Estimates, from a fitted model

For each compound: ML-estimated band gap [electronvolts]; ML-estimated T_m [kelvin]; ML-estimated total thermal conductivity [W/m·K]; ML-estimated mean atomic volume [Å³]
BiP4S8 (Pbam) | 2.08 765 1.35 24.0
LiCaCr5O9 | 2.65 2157 4.26 10.25
Sr1.22Eu0.78GeSe4 | 2.05 1306 0.93 28.4
Ga1.65Cu0.1S2.9 | 2.64 1314 2.98 21.8
K2SrNb2O7 | 3.40 1665 1.91 14.48
Cu3NbS3.95Se0.05 | 2.58 1419 3.86 20.4
Lu0.82Er0.18VO4 | 3.69 2002 6.5 12.95
CsPbCl0.5Br2.5 | 2.46 799 0.282 38.2
KSn2I5 | 2.31 617 0.416 38.8
EuKSe2 | 1.49 1435 1.95 29.5
InO8RbRu3 | 0.60 1511 3.35 13.52
Ga2Mg3N4 | 3.31 1823 8.9 11.67
CrPSe4 | 0.99 1007 3.29 23.1
V0.5Cr0.5CO3 (R-3c) | 2.20 1437 7.0 9.81
Ag10GaS10TiTl | 1.55 949 0.242 21.2
KLa0.16Ge1.84Se4 | 2.00 865 0.85 28.8
Eu2SbO4 | 1.98 1667 2.39 16.17
MoO9Sr3Zr2 | 1.47 2364 3.30 13.42
Cd0.7Sr0.3O | 2.84 1758 3.35 14.14
Al0.5Ga0.5Sb (F-43m) | 1.18 1035 19.4 28.7
Cl10N3P2SbSe | 2.85 326 0.89 26.8
Cr0.68Mo0.32FeBi2O6 (R3c) | 1.64 1242 1.36 12.97
K2Hg3Te4 (C2/c) | 1.52 853 0.411 34.0
SiO1.8S0.2 | 6.97 1364 4.94 14.89
InSbSe4 | 1.16 871 1.11 26.5
ClDyO12W3 | 3.77 1300 1.91 15.69
CaNNbS2 | 1.42 1546 2.60 18.01
Cl3O17Rb4Sb5 | 3.86 1020 1.75 18.13
BaOTeZn | 2.64 1466 1.76 24.8
CuSe3Te3Zn5 | 1.59 1345 2.25 24.6
BiRu0.2Ge0.8S | 0.45 863 0.95 24.1
AgAl0.24In0.76Te2 | 1.24 1026 0.88 31.9